Machine-learning estimates, not calculations

estimated HSE06 predicts that a F–Zn defect pair (F_P–Zn_In) in InP has a binding energy of the complex for F_P²⁺ + Zn_In⁻ ⇌ (F_P–Zn_In)⁺ (positive = bound) of 1.06 eV.

ML-HSE06 gives As on Ge's site next to interstitial Be in zinc-blende SiGe (F-43m) (an ordered alloy) a binding energy of the complex for As_Ge⁺ + Beᵢ⁰ ⇌ (As_Ge–Beᵢ)⁺ (positive = bound) of 0.22 eV.

ML-predicted HSE06 predicts that F on Te's site next to Mg on Zn's site in ZnTe (F-43m) has a binding energy of the complex for neutral defects (positive = bound) of 0.56 eV.

ML-predicted HSE06 predicts that a Ga–Sn defect pair (Ga_Si–Sn_Si) in alpha-quartz SiO₂ has a binding energy of the complex for neutral defects (positive = bound) of 0.15 eV.